{"formula": "YRh on diamond(100)", "xc": "ML-r2SCAN with HSE06 band edges", "remark": "this method failed a lab check", "Schottky barrier Φ_n [eV]": 4.45}
{"formula": "Yb3Si5 on AlN(0001)", "xc": "ML-r2SCAN with HSE06 band edges", "remark": "this method failed a lab check", "Schottky barrier Φ_n [eV]": 2.39}
{"formula": "CuAl2 on Ge(100)", "xc": "ML-r2SCAN with HSE06 band edges", "remark": "this method failed a lab check", "Schottky barrier Φ_n [eV]": 0.57}
{"formula": "Au2Ga on GaN(0001)", "xc": "ML-r2SCAN with HSE06 band edges", "remark": "this method failed a lab check", "Schottky barrier Φ_n [eV]": 1.03}